Surrogate-model predictions

Within ML-estimated r2SCAN+rVV10, a monoclinic CaTiSiO5(100)/hexagonal CdSe(10-10) stack is found to have a work of separation per unit area of 0.54 J m-2.

an orthorhombic W2C(101)/hexagonal Er(0001) stack was studied in ML-estimated r2SCAN+rVV10, where its work of separation per unit area equals 4.28 J m-2.

a cubic ZnGa2O4(110)/hexagonal SrP(10-10) stack was studied in ML-estimated r2SCAN+rVV10, where its work of separation per unit area equals 1.79 J m-2.

Within ML-estimated r2SCAN+rVV10, a cubic YAg(111)/orthorhombic FeAs2(001) stack (remark: this method failed a lab check: work of separation) is found to have a work of separation per unit area of 2.99 J m-2.

a hexagonal Co(0001)/cubic TmAu(100) stack was studied in ML-estimated r2SCAN+rVV10, where its work of separation per unit area equals 3.49 J m-2.

a cubic TiRe(100)/rhombohedral CaCN2(11-20) stack was studied in ML-estimated r2SCAN+rVV10 (remark: this method failed a lab check: work of separation), where its work of separation per unit area equals 1.39 J m-2.

a trigonal MgBr2(0001)/rhombohedral RbNdO2(0001) stack was studied in ML-estimated r2SCAN+rVV10, where its work of separation per unit area equals 0.2 J m-2.

a tetragonal YB4(100)/rhombohedral Bi(01-15) stack was studied in ML-estimated r2SCAN+rVV10, where its work of separation per unit area equals 1.47 J m-2.

Within ML-estimated r2SCAN+rVV10, a cubic YPt3(100)/cubic Nb3Pt(100) stack is found to have a work of separation per unit area of 5.31 J m-2.

Within ML-estimated r2SCAN+rVV10, Sr(001) on ZnTiO3(0001) (ilmenite structure) (remark: this method failed a lab check: a work of adhesion's change between two substrates) is found to have an interface separation energy of 1.9 J m-2.

Within ML-estimated r2SCAN+rVV10, a cubic UO3(100)/cubic Ge(100) stack is found to have a work of separation per unit area of 1.29 J m-2.

Within ML-estimated r2SCAN+rVV10, Pm-3n W(100) on Cmc21 K2S3(010) (remark: this method failed a lab check: work of separation) is found to have a work of separation per unit area of 3.23 J m-2.